Output of a DFT surrogate for known or invented materials (not simulated directly)

| Crystal | Space group | System | Functional | Remark | Result |
|---|---|---|---|---|---|
| hexagonal W2Al3As3Te4 | No. 174 | temperature: 300 | ML-r2SCAN+D4 | - | mean lattice thermal conductivity with one isotope of each element at 300 K by the Boltzmann equation in r2SCAN 24.1 W/(m K) |
| orthorhombic Li4Si3Ag8O12 | No. 63 | - | ML-r2SCANh | - | predicted band gap 1.94 eV |
| film of Si3Ge(112) (P-4m2) [diamond structure (110)] on CuGaS2(110) (I-42d), lattice match 3 | - | - | ML-r2SCAN+rVV10 | this method failed a lab check | work of separation 2.07 J/m² |
| orthorhombic SrAl2B2S7 | No. 63 | (110) face | ML-r2SCAN+rVV10 | - | ionization energy 6.22 eV |
| a-Al3Ge16Se81 (at.%) | - | - | ML-HSE06 | a learned potential made the glass | predicted gap without tail states 2.33 eV |
| amorphous Ti0.6Al0.4O1.8 on GaN | - | - | ML-r2SCAN with hybrid band edges | a learned potential made the glass; this method failed a lab check | electron barrier 1.09 eV |
| rhombohedral Ti3MnCo4 | No. 166 | - | ML-r2SCAN | - | plasma frequency 3.12 eV |
| rhombohedral As2Te2Se | No. 166 | (01-12) face | ML-r2SCAN | - | surface energy 0.16 J/m2 |